ML estimates (not first-principles results)

Within ML-r2SCAN shifted to the HSE06 gap, ThZr2O6 (C2/m, No. 12) is found to have an ideal PCE at 0.5 μm absorber thickness (direct transitions only) of 0 %.